Neural-network predictions for possibly hypothetical materials

the amorphous ZrO<sub>2</sub>/crystalline NbAlN<sub>2</sub> interface was studied in ML-DFT-r2SCAN (remark: a learned potential made the glass; this method failed a lab check), where its effective work function equals 3.8 eV.
InCa<sub>11</sub>P<sub>9</sub> (Iba2) was studied in ML-DFT-r2SCAN, where its static dielectric constant equals 19.